La₆Ta₁₀Ni₂Rh₁₁Au₄ (P4/mmm)
functional: ML-r2SCAN
shear modulus μ: 44 GPa

Ta₂NiS₆ (Cm)
functional: ML-r²SCAN+rVV10
shear modulus μ: 27 GPa

ZrCd2 (I4/mmm)
functional: ML-r²SCAN+rVV10
shear modulus μ: 37 GPa

C₁₄H₂₀FNOS (P2₁)
functional: ML-r²SCAN+rVV10
shear modulus μ: 4.8 GPa

LaY₃Cr₄Si₄ (P4mm)
functional: ML-r2SCAN
shear modulus μ: 52 GPa

Ag₃SnHgSe₇ (P-1)
functional: ML-r²SCAN+rVV10
shear modulus μ: 11 GPa

Li₂Zn₃Te₄ (Ibam)
functional: ML-r²SCAN+rVV10
shear modulus μ: 17 GPa

CaLa₅Hf₃Ni₆Se₂₄ (P1)
functional: ML-r²SCAN+D4
shear modulus μ: 28 GPa